| formula | symmetry | case | method | remark | result |
|---|---|---|---|---|---|
| Ni2SiTe4 | P-3m1 | (10-13) surface | ML-DFT-r2SCAN | - | adsorption energy of O by r2SCAN 0.3 eV |
| CuAu (101) bonded to WO$_{3}$ (010) (monoclinic tungsten trioxide structure) | - | - | ML-r²SCAN+rVV10 with HSE06 band edges | - | electron barrier 0.1 eV |
| LaYF6 | P42/m | (112) surface, from the bulk band edges | ML-DFT-r2SCAN | - | ionization energy 9.4 eV |
| TaPd6Cu5 | Pmmm | (011) surface | ML-DFT-r2SCAN | - | surface energy 1.8 J/m2 |
| amorphous Ta$_{0.52}$Si$_{0.37}$Y$_{0.11}$O$_{2.205}$ | - | - | ML-DFT-r2SCAN | a learned potential made the glass | formation energy -3.0 eV/atom |
| Sm$_{4}$MgPo$_{7}$ | P$\bar{3}$m1 | (0001) surface plane | ML-DFT-r2SCAN | - | surface energy 0.1 J/m2 |
| KNa$_{2}$GaCu$_{6}$Sn$_{2}$ | Ima2 | (010) surface plane | ML-DFT-r2SCAN | - | work function 2.8 eV |
| Ca$_{3}$PdAg$_{2}$ | Cmmm | - | ML-r²SCAN+rVV10 | - | shear modulus 20 GPa |
| Cs$_{2}$LiFe(CN)$_{6}$ | Fm$\bar{3}$m | - | ML-r²SCAN+rVV10 | - | mean lattice thermal conductivity with one isotope of each element at 300 K by the Boltzmann equation in r2SCAN 1.2 W/(m K) |
| ordered Cs$_{0.5}$Rb$_{0.5}$BF$_{4}$ | R$\bar{3}$m | - | ML-DFT-r2SCAN | - | static permittivity 4.7 |
| Te$_{2}$S$_{3}$ | Pnma | migration of the sulfur interstitial, path: the easiest | ML-HSE06 on a learned potential's paths | - | migration barrier 0.5 eV |
| HoNbGe | P4/nmm | (103) surface plane | ML-DFT-PBEsol | - | surface energy 1.8 J/m2 |
| Li$_{2}$CuGaF$_{7}$ | C2/c | Cu and Ga on each other's sites, charge: 0 | ML-DFT-r2SCAN | - | energy to exchange two nearby atoms 0.4 eV |
| Re in Ni at 650 K | - | - | ML-DFT-r2SCAN | - | free energy of segregation to grain boundaries -0.2 eV |
| Ba$_{3}$Nb$_{5}$ | Cmcm | (111) surface plane | ML-RPBE | - | adsorption energy of CO by RPBE -1.9 eV |
| amorphous In$_{0.67}$Si$_{0.25}$Mg$_{0.08}$O$_{1.585}$ | - | - | ML-r²SCAN+rVV10 | a learned potential made the glass | Young's modulus 98 GPa |